ML estimates for real and hypothetical materials (not calculations).

| Formula | Space group | Case | Functional | Remark | Result |
|---|---|---|---|---|---|
| amorphous As$_{54}$Ga$_5$Te$_{41}$ | - | - | ML-r²SCAN+D3 | a learned potential made the glass | formation energy per atom (ΔE$_f$) 0.1 eV per atom |
| Mg(OH)$_2$(H$_2$O) (2L) | - | - | ML-r²SCAN+rVV10 | this method failed a lab check | interfacial work of separation 0.61 J m⁻² |
| Ba$_3$Bi$_3$In | Cmce, orthorhombic | temperature: 300 | ML-r²SCAN+rVV10 | - | average lattice thermal conductivity κ$_L$ at 300 K without isotope scattering (Boltzmann transport equation, r2SCAN) 0.8 W/mK |
| CaN$_5$NaTi$_3$ | Immm, orthorhombic | - | ML-hybrid DFT (HSE06) | - | estimated band gap E$_g$ 1.4 eV |
| OPbSc$_3$ | Pm$\bar{3}$m, cubic | - | ML-r²SCAN+rVV10 | - | shear modulus 41 GPa |
| Si/In$_{0.5625}$Ga$_{0.4375}$As$_{0.3125}$P$_{0.6875}$ heterojunction grown on InP(001) | - | - | ML-HSE06 with spin–orbit coupling | this method failed a lab check | valence band lineup (Si measured from In$_{0.5625}$Ga$_{0.4375}$As$_{0.3125}$P$_{0.6875}$) 0.2 eV |
| BaYMgNbO6 | P1 | (010) surface | ML-DFT (r2SCAN) | - | valence band maximum below the vacuum level 5.7 eV |
| (100) Ba$_3$O$_{13}$Sn$_4$Sr$_2$ surface | Cmcm, orthorhombic | - | ML-RPBE | - | E$_{ads}$(O) from RPBE 2.4 eV |
| single-layer WSSe (Se side down) in contact with Sn (101) | - | - | ML-r²SCAN+rVV10 with HSE06 band edges | this method failed a lab check | n-type barrier height 1.1 eV |
| Cr(OH)$_2$ (2L) | - | - | ML-r²SCAN+rVV10 | this method failed a lab check | interfacial work of separation 0.70 J m⁻² |
| (001) As$_{10}$BaGa$_{26}$O$_5$ surface | I4/mmm, tetragonal | - | an ML model of the study of adsorption in HSE06+D4 (starting from r²SCAN's structures) | - | energy of adsorption of fluorine from D4-corrected HSE06 -0.8 eV |
| (102) Al$_2$As$_4$MgSn surface | I$\bar{4}$2m, tetragonal | - | ML-DFT (r2SCAN) | - | surface formation energy 0.8 J m⁻² |